Surrogate-model predictions

Task: estimate the surrogate r2SCAN+rVV10 result for a film of hexagonal Mo2GaC(10-10) on cubic RuAl(110).
Answer: work of separation (WoS) 2.7 J/m2

Task: estimate the surrogate r2SCAN+rVV10 result for a film of hexagonal ScB2(0001) on cubic HfW2(111).
Answer: work of separation (WoS) 8.6 J/m2